These calculated values have been blurred a little, so none is exact.

For the electron barrier from the first layer into the second of the GaAs/Al$_{0.8125}$Ga$_{0.1875}$As$_{0.625}$P$_{0.375}$ heterojunction, pseudomorphic on GaAs$_{0.9375}$P$_{0.0625}$(001), approximate HSE06 + SOC yields about 0.1 eV.
Evaluating the migration barrier (in all three dimensions) for N migration by the interstitial mechanism in Ge (Fd-3m, diamond-cubic, charge -1) (remark: At the lowest form or the saddle a carrier is only weakly bound, and spreads over much of the supercell) with approximate r2SCAN meta-GGA gives about 0.87 eV.
Approximate r2SCAN+rVV10 work of separation for AlGaN$_{2}$(100) [wurtzite (11-20)] grown on CaPdF$_{6}$(01$\bar{1}$2): 2.3 J/m².
Next is W-vacancy-assisted migration of W-site Au in bcc W (Im$\bar{3}$m), where approximate r2SCAN meta-GGA puts the vacancy formation energy at 3.75 eV.
With exchange and correlation described by approximate r2SCAN meta-GGA, the upper bound on the migration barrier (within the (0 1 0) plane) for Ag migration by the interstitial mechanism in HfO2 (Pca21, polar orthorhombic, charge +1) is 1.25 eV.
